Output of a DFT surrogate for possibly hypothetical materials (not first-principles results)

Q: What does ML-r²SCAN give for V2LuAuFe in P4/mmm, tetragonal?
A: The imaginary dielectric function ε2 (interband only) at 2 eV is 22.5.